Learned estimates of DFT results for known or invented materials (not calculations):

Crystal	Space group	Case	Theory	Remark	Result
Ge₁₆Sb₂₉S₅₅ glass (at.%)	-	-	ML-HSE06	a learned potential made the glass	predicted gap without tail states 2.21 eV
body-centered tetragonal In	-	dilute Mn dopant	ML-r2SCAN	-	heat of solution from its element 0.41 eV
La2RhSnO8	P-1	-	ML-r2SCAN	-	predicted band gap 0.50 eV
amorphous La56Si38Ti6 oxide	-	-	an ML model of a learned potential	-	density 4.89 g/cm³
trigonal Pt₂Ba₅O₉	P321	hydrogen interstitial	ML-DD-RSH-CAM	further charges may be stable	transition level above valence band (0/-1) 2.99 eV
In3MoO6	P2/m	-	ML-r2SCAN	-	predicted band gap 0.00 eV
hexagonal PbRhEr (11-21)	P-62m	-	ML-RPBE	-	adsorption energy of H by RPBE -0.41 eV
(TiO₂)₀.₆₇₅(La₂O₃)₀.₃₂₅ glass	-	-	ML-r2SCAN	a learned potential made the glass	static dielectric constant 24.9